Calculated results with some random noise added

approximate HSE06 run on HfZrO4 [Pc], complex of Ga in place of one Hf atom and a vacant O site, an ordered alloy finished: binding energy with pair and constituents neutral = 3.55 eV
approximate HSE06 run on wurtzite GaN, Ca on Ga's site next to interstitial H finished: neutral binding energy = 4.39 eV